Estimated by a model fitted to DFT

cubic RuSe2(100)/tetragonal PbTiO3(210)
functional: ML-estimated r²SCAN+rVV10
interfacial work of separation: 0.96 J/m²